At the ML-r2SCAN level, Ba<sub>3</sub>Pt<sub>2</sub>Zn<sub>4</sub> in No. 12 shows a ρ × λ (best axis) of 16.8 ×10⁻¹⁶ Ω m².

According to ML-r2SCAN+rVV10, a BiFeO<sub>3</sub>(11-20)/cubic GaN(110) junction has an interface dipole of -0.10 eV.

According to ML-r2SCAN+rVV10, Sm<sub>2</sub>Ho<sub>2</sub>Se<sub>3</sub>S<sub>3</sub> in No. 62 (remark: 4f levels left out) has an estimated volume deformation potential of the band gap a<sub>V</sub> of 2.76 eV.

According to ML-r2SCAN, YOF in No. 216 has a vibrational contribution to the free energy at 50 K of 56.6 meV atom⁻¹.